# Approximate values from a learned model for materials that may not exist (not simulated directly)

Within ML-DFT-r2SCAN, Ge1 Mn1 S8 Ti2 [P-62m, #189] is found to have a largest sphere-integrated spin magnetisation of 2.81 μ_B.
Mn2O9Pd [P4/mmm] was studied in ML-DFT-r2SCAN, where its largest sphere-integrated spin magnetisation equals 1.70 μ_B.
Within ML-DFT-r2SCAN, Cu2 Ge1 N1 Sr1 [Cmcm, #63] is found to have a largest sphere-integrated spin magnetisation of 0.27 μ_B.
Within ML-r2SCAN+U, Gd1 H3 Ni1 O7 Se1 [Pnma, #62] is found to have a largest sphere-integrated spin magnetisation of 6.85 μ_B.
Within ML-DFT-r2SCAN, Cr1 Rh1 S3 [P2, #3] is found to have a largest sphere-integrated spin magnetisation of 2.65 μ_B.
Within ML-DFT-r2SCAN, Au1 Mn2 V3 [P4/mmm, #123] is found to have a largest sphere-integrated spin magnetisation of 3.04 μ_B.
Within ML-DFT-r2SCAN, Sr9FeRhAu2 [C2/m] is found to have a largest sphere-integrated spin magnetisation of 2.88 μ_B.
Hf3 Mn2 Rh1 [P4/mmm, #123] was studied in ML-DFT-r2SCAN, where its largest sphere-integrated spin magnetisation equals 0.68 μ_B.
Within ML-r2SCAN+U, Mg7Fe7Ge10O36 [P1] is found to have a largest sphere-integrated spin magnetisation of 3.88 μ_B.
Within ML-r2SCAN+U, Cs3 F7 Mn2 [I4/mmm, #139] is found to have a largest sphere-integrated spin magnetisation of 4.28 μ_B.
Ga1 Ir1 Mn1 Pt1 [I-4m2, #119] was studied in ML-DFT-r2SCAN, where its largest sphere-integrated spin magnetisation equals 3.82 μ_B.
Within ML-DFT-r2SCAN, Cs3Cd2IrO6 [C2/m] is found to have a largest sphere-integrated spin magnetisation of 0.87 μ_B.
Within ML-DFT-r2SCAN, FePd5Sb [P4/mmm] is found to have a largest sphere-integrated spin magnetisation of 3.63 μ_B.
Br6 Mg1 Pu1 [P-31m, #162] was studied in ML-r2SCAN+U+rVV10, where its largest sphere-integrated spin magnetisation equals 4.05 μ_B.
Lu4Fe3CoW4O24 [P-1] was studied in ML-r2SCAN+U, where its largest sphere-integrated spin magnetisation equals 4.02 μ_B.
Bi1 Cr7 Fe4 Ge4 O4 [Pmmm, #47] was studied in ML-DFT-r2SCAN, where its largest sphere-integrated spin magnetisation equals 2.94 μ_B.
Fe2 Ir1 La5 [Pmm2, #25] was studied in ML-DFT-r2SCAN, where its largest sphere-integrated spin magnetisation equals 2.54 μ_B.
Within ML-r2SCAN+U, MgMn2(PO4)2F2 [P-1] is found to have a largest sphere-integrated spin magnetisation of 3.37 μ_B.
Mn2 Pt1 Sb6 [P-31m, #162] was studied in ML-DFT-r2SCAN, where its largest sphere-integrated spin magnetisation equals 3.51 μ_B.
Within ML-DFT-r2SCAN, Bi2 Co1 Ir1 [P21/m, #11] is found to have a largest sphere-integrated spin magnetisation of 1.66 μ_B.
Cu1 Mg1 S1 Te1 [R3m, #160] was studied in ML-DFT-r2SCAN, where its largest sphere-integrated spin magnetisation equals 0.25 μ_B.
Within ML-DFT-r2SCAN, Mn1 Pt5 [Cm, #8] is found to have a largest sphere-integrated spin magnetisation of 4.05 μ_B.
Within ML-DFT-r2SCAN, Ca4Mn8CN3 [Pmmn] is found to have a largest sphere-integrated spin magnetisation of 3.22 μ_B.
Within ML-DFT-r2SCAN, TaFe8Ru3 [P3m1] is found to have a largest sphere-integrated spin magnetisation of 2.80 μ_B.